Machine-learning estimates for real and hypothetical materials.

At the ML-r2SCAN level, the barium strontium oxide BaSr₂O₃ (space group Fddd, orthorhombic) shows a heat of formation of -2.90 eV/atom.

According to ML-r²SCAN+rVV10, AlHg₂Se₂Rh (space group Cmc2₁, orthorhombic) has a heat of formation of -0.41 eV/atom.

At the ML-r²SCAN+rVV10 level, the lithium magnesium aluminum selenide LiMg₂AlSe₄ (space group Cm, monoclinic) shows a heat of formation of -1.31 eV/atom.

At the ML-r2SCAN level, intermetallic Sm₂PdPt₄W₃ (space group P-4m2, tetragonal) shows a heat of formation of -0.55 eV/atom.

According to ML-r²SCAN+rVV10, C₁₀H₉Ru₂N₃O₈ (space group C2/c, monoclinic) has a heat of formation of -0.53 eV/atom.

At the ML-r2SCAN level, M-ErTaO₄ shows a heat of formation of -3.59 eV/atom.

At the ML-r2SCAN level, MgPdGa6 (space group C2/m) shows a heat of formation of -0.16 eV/atom.

According to ML-r²SCAN+U, Tl3RhO4 (space group P21) has a heat of formation of -0.88 eV/atom.

According to ML-r2SCAN, the lanthanum magnesium sulfide La₆Mg₂₃S (space group Fm-3m, cubic) has a heat of formation of -0.27 eV/atom.

According to ML-r2SCAN, intermetallic Fe₅Co₂Ni (space group P-31m, trigonal) has a heat of formation of -0.11 eV/atom.

According to ML-r2SCAN, V2Pd5 (space group C2/c) has a heat of formation of -0.24 eV/atom.

At the ML-r2SCAN level, Y3CrSn3Ge2 (space group P-62m) shows a heat of formation of -0.59 eV/atom.

According to ML-r2SCAN, VZn3Ni12Ru2W (space group P-4) has a heat of formation of -0.09 eV/atom.

According to ML-r2SCAN, YSiB₄ (space group P6/mmm, hexagonal) has a heat of formation of -0.34 eV/atom.

At the ML-r2SCAN level, the potassium zinc zirconium sulfide K₂Zn₂ZrS₅ (space group C2/m, monoclinic) shows a heat of formation of -1.41 eV/atom.

At the ML-r²SCAN+rVV10 level, Sc2Se2O (space group P-4m2) shows a heat of formation of -2.53 eV/atom.

According to ML-r²SCANh, the strontium chromium manganese oxide Sr₁₆CrMn₁₅O₄₈ (space group Fm-3m, cubic) has a heat of formation of -2.59 eV/atom.

According to ML-r²SCAN+rVV10, Cs₂YHfO₃P (space group P2₁/m, monoclinic) has a heat of formation of -2.55 eV/atom.

At the ML-r2SCAN level, intermetallic LaRuAl (space group I4mm, tetragonal) shows a heat of formation of -0.48 eV/atom.

According to ML-r²SCAN+rVV10, Nb₃Sb₃As₈O₂₄ (space group Pnma, orthorhombic) has a heat of formation of -1.72 eV/atom.

At the ML-r2SCAN level, intermetallic Sc₄IrZn₂Ga (space group R-3m, rhombohedral) shows a heat of formation of -0.67 eV/atom.

At the ML-r²SCAN+D4 level, the iridium vanadium sulfide IrV₂S₇ (space group C2/m, monoclinic) shows a heat of formation of -0.72 eV/atom.

According to ML-HSE06, Zn3Sn3O6N2 (space group R-3m) has a heat of formation of -1.09 eV/atom.

According to ML-r²SCAN+rVV10, SiSn₂SO₇ (space group Immm, orthorhombic) has a heat of formation of -1.83 eV/atom.

According to ML-r2SCAN, intermetallic AcPd₄Au (space group Cm, monoclinic) has a heat of formation of -0.60 eV/atom.

At the ML-r2SCAN level, intermetallic Sr₁₄La₇YAg₁₅ (space group R3c, rhombohedral) shows a heat of formation of -0.17 eV/atom.

At the ML-r2SCAN level, intermetallic Ti₁₂AgZn₃ (space group P4/mmm, tetragonal) shows a heat of formation of -0.07 eV/atom.

According to ML-r²SCAN+rVV10, the tantalum platinum telluride TaPtTe₃ (space group P2₁/c, monoclinic) has a heat of formation of -0.41 eV/atom.

According to ML-r2SCAN, intermetallic IrCu₃Zn (space group P2₁/m, monoclinic) has a heat of formation of -0.05 eV/atom.

At the ML-r2SCAN level, intermetallic TiVPdGa (space group F-43m, cubic) shows a heat of formation of -0.50 eV/atom.

At the ML-HSE06 level, Sr₂Hg₄Ge₃Se₉ (space group C2/c, monoclinic) shows a heat of formation of -0.70 eV/atom.

According to ML-r²SCAN+rVV10, PF3 (space group Cm) has a heat of formation of -2.52 eV/atom.